Estimates for ideal, clean interfaces

Q: What does estimated r²SCAN+rVV10 give for a hexagonal Ru(0001)/orthorhombic Ir$_{2}$Si(001) junction?
A: The work of separation is 4.3 J/m².

Task: estimate the estimated r²SCAN+rVV10 result for NiAl(110) on MgCO3(10−14) (calcite structure) (remark: this method failed a lab check: a work of adhesion's change between two substrates).
Answer: work of separation 0.48 J/m²

Q: What does estimated r²SCAN+rVV10 give for a wurtz-kesterite Ag$_{2}$ZnSiS$_{4}$(010)/orthorhombic AgCu$_{2}$PS$_{4}$(010) junction?
A: The work of separation is 0.62 J/m².

Task: estimate the estimated r²SCAN+rVV10 result for a hexagonal Ta$_{2}$AlC(0001)/rhombohedral Sr$_{3}$P$_{2}$O$_{8}$(0001) junction (remark: this method failed a lab check: work of separation).
Answer: work of separation 0.53 J/m²